Values estimated by a neural network for known or invented materials (not first-principles results):

CsHKSb (P3m1) by ML-r2SCAN+rVV10 → hole effective mass 1.83 m_e
KCaAsH2C (P2_1/c) by ML-r2SCAN+rVV10 → hole effective mass 1.36 m_e